| crystal | theory | remark | Young modulus [GPa] |
|---|---|---|---|
| amorphous Hf0.62Al0.25Y0.13O1.385N0.284 | ML-r2SCAN+rVV10 | a learned potential made the glass | 150 |
| amorphous (In2O3)0.242(ZnO)0.447(MgO)0.311 | ML-r2SCAN+rVV10 | a learned potential made the glass | 106 |
| amorphous P88Si12 oxide | ML-r2SCAN+rVV10 | a learned potential made the glass | 55 |
| amorphous Ga17Sb43Se40 | ML-r2SCAN+rVV10 | a learned potential made the glass | 30.1 |
| amorphous Ga69H31 (ρ = 2.656 g/cm³) | ML-r2SCAN+rVV10 | a learned potential made the glass | 129 |
| amorphous Zn41In30Ga29 oxide | ML-r2SCAN+rVV10 | a learned potential made the glass | 101 |
| amorphous Au27Li8B15P50 | ML-DFT (r2SCAN) | a learned potential made the glass; the modulus is about 15% above a fully relaxed glass's | 65 |
| amorphous (Ga2O3)0.515(ZnO)0.485 | ML-r2SCAN+rVV10 | a learned potential made the glass | 103 |
| amorphous Ta20Zr7Se73 | ML-r2SCAN+rVV10 | a learned potential made the glass | 31.1 |
| amorphous Si76C24 at 2.174 g/cm³ | ML-r2SCAN+rVV10 | a learned potential made the glass | 116 |
| amorphous (TeO2)0.913(Ta2O5)0.087 | ML-r2SCAN+rVV10 | a learned potential made the glass | 52.3 |
| amorphous Fe56Ca17B27 | ML-DFT (r2SCAN) | a learned potential made the glass; the modulus is about 15% above a fully relaxed glass's | 98 |
| amorphous SiAlCaON (28.4 at.% Si, 6.8 at.% Al, 4.8 at.% Ca, 36 at.% O and 24 at.% N) | ML-r2SCAN+rVV10 | a learned potential made the glass | 135 |
| amorphous Fe58Ge17B25 | ML-DFT (r2SCAN) | a learned potential made the glass; the modulus is about 15% above a fully relaxed glass's | 154 |
| amorphous (GeO2)0.67(ZnO)0.33 | ML-r2SCAN+rVV10 | a learned potential made the glass | 66 |
| amorphous B8C76H16 (at.%, ρ = 2.801 g/cm³) | ML-r2SCAN+rVV10 | a learned potential made the glass | 547 |
| amorphous Al34Si34Zn29B3 oxide | ML-r2SCAN+rVV10 | a learned potential made the glass | 90 |
| amorphous Zr51B49 oxynitride with 94% N | ML-r2SCAN+rVV10 | a learned potential made the glass | 156 |
| amorphous Si17Sb24Te34Se25 | ML-r2SCAN+rVV10 | a learned potential made the glass | 16.9 |
| amorphous Zr0.92Al0.08O1.354N0.404 | ML-r2SCAN+rVV10 | a learned potential made the glass | 148 |
| amorphous Zn0.64Si0.32B0.04O0.756N0.389 | ML-r2SCAN+rVV10 | a learned potential made the glass | 106 |
| amorphous Co66B25Hf9 oxide | ML-r2SCAN+rVV10 | a learned potential made the glass | 94 |
| amorphous Si27Te62Se11 | ML-r2SCAN+rVV10 | a learned potential made the glass | 15.2 |
| amorphous P8Te11Se81 | ML-r2SCAN+rVV10 | a learned potential made the glass | 13.3 |
| amorphous Ge29S35Te36 | ML-r2SCAN+rVV10 | a learned potential made the glass | 19.2 |
| amorphous Si0.83Ba0.09Y0.08O1.479N0.261 | ML-r2SCAN+rVV10 | a learned potential made the glass | 80 |
| amorphous (Ta2O5)0.587(SiO2)0.413 | ML-r2SCAN+rVV10 | a learned potential made the glass | 82 |
| amorphous Si36Se44Te20 | ML-r2SCAN+rVV10 | a learned potential made the glass | 15.2 |
| amorphous Fe81Ti12B3P4 | ML-DFT (r2SCAN) | a learned potential made the glass; the modulus is about 15% above a fully relaxed glass's | 138 |
| amorphous Ge5P9Te86 | ML-r2SCAN+rVV10 | a learned potential made the glass | 19.5 |
| amorphous Si0.95Mg0.05O0.417N1.022 | ML-r2SCAN+rVV10 | a learned potential made the glass | 205 |
| amorphous (SiO2)0.758(P2O5)0.242 | ML-r2SCAN+rVV10 | a learned potential made the glass | 59 |